1. Sn₁₅GeH₆₄ in P1: ML-r2SCAN shear modulus 3.60 GPa
2. ZrTiGa₂Ir₂Pd₂ in P4/mmm: ML-r2SCAN shear modulus 51 GPa
3. CaMnO₂Cl in C2/m: ML-r²SCAN+U shear modulus 34.5 GPa
4. Cd₂PaVO₆ in R3: ML-r2SCAN shear modulus 45.6 GPa